ML estimates for possibly hypothetical materials (not simulated directly).

| crystal | space group | system | functional | remark | result |
|---|---|---|---|---|---|
| Ru (0001)/1L-MoSSe (S side down) contact | - | - | ML-r²SCAN+rVV10 with HSE06 band edges | this method failed a lab check | n-type barrier height 0.64 eV |
| Co1 Cu3 Pt12 | P4/mmm | neutral Pt vacancy, Pt-rich | ML-DFT-r2SCAN | - | E_f 1.06 eV |
| amorphous In40Zn34Ta26 oxide | - | - | ML-DFT-r2SCAN | a learned potential made the glass | static dielectric constant ε_0 17.2 |
| LaB6 on InAlP2(001) | - | - | ML-r²SCAN with HSE06 band edges | this method failed a lab check | n-type barrier height 0.91 eV |
| MnIr7Sb2Te2 | I4/mmm | - | ML-DFT-r2SCAN | - | predicted energy gap 0.00 eV |
| O11 Se4 Y2 | C2/c | - | ML-PBE0 | - | high-frequency dielectric constant 3.30 |
| Ge4 Ir1 La2 Rh3 | P-4m2 | - | ML-r²SCAN, quasi-harmonic to first order | - | mean linear thermal expansion coefficient at room temperature from r2SCAN 9.6 10⁻⁶/K |
| Ca2 In1 O12 Te2 Y3 | P2_1/c | - | ML-DFT-r2SCAN | - | high-frequency dielectric constant 4.36 |
| Al1 Ni1 O7 Y3 | P-1 | - | ML-r²SCAN+U and HSE06 | - | static ε_r 15.4 |
| Bi (0001)/1L-WS2 contact | - | - | ML-r²SCAN+rVV10 | - | unrelaxed work of separation W_sep 0.28 J m-2 |
| K dissolved in Rh at 800 K | - | - | ML-DFT-r2SCAN | - | free energy of solute segregation to grain boundaries -1.70 eV |
| Cu1 S4 V1 Zr1 | Imma | (011) surface | ML-DFT-r2SCAN | - | E_vac − E_F 4.69 eV |
| Bi1 Mn2 O6 Sn1 | P1 | (01-1) surface, from the bulk band edges | ML-DFT-HSE06 | - | ionization energy 5.53 eV |
| In0.3125Al0.5Ga0.1875As/Ga0.25Al0.75Sb heterojunction (substrate: InAs(001)) | - | - | ML-HSE06 + SOC | this method failed a lab check | CBO (Al0.75Ga0.25Sb relative to In0.3125Al0.5Ga0.1875As) 0.78 eV |
| Ag2 O2 Sr1 | I4_1/amd | Ag_i migration, ion charge: 1, path: the easiest | ML-r²SCAN on a learned potential's paths | - | migration barrier 0.03 eV |
| Au9 Cu1 Mn2 | P4/mmm | - | ML-DFT-r2SCAN | - | modulus of rigidity 26.6 GPa |
| Ge2 Mg1 P4 Zn1 | I-4 | Ni replacing Zn | ML-r²SCAN with HSE06 band edges | further charges may be stable | (+/0) CTL above the VBM 0.20 eV |
| Mg1 Rh4 Sr3 | P4/mmm | - | ML-DFT-r2SCAN | - | ħω_p 4.78 eV |
| cubic SrF2 (111) on an orthorhombic Y3Ge5 (010) substrate | - | - | ML-r²SCAN+rVV10 | this method failed a lab check | work of separation 0.74 J m-2 |
| Mo1 N4 Sr3 | P-1 | (10-1) surface | ML-DFT-PBEsol | - | ionization energy 2.45 eV |
| Li4 Mg1 N2 | Immm | - | ML-DFT-r2SCAN | without LO-TO splitting | highest phonon wavenumber at q = 0 (without LO–TO splitting) 697 cm^-1 |
| Au1 Cu1 Ga1 Zr1 | F-43m | - | ML-DFT-r2SCAN | - | ħω_p 5.43 eV |
| Fm-3m Ac(111) on I41/amd GdVO4(100) | - | - | ML-r²SCAN+rVV10 with HSE06 band edges | this method failed a lab check; 4f levels left out | n-type barrier height 0.38 eV |
| Na3LiRuO5 | Cm | - | ML-DFT-r2SCAN | - | predicted energy gap 0.61 eV |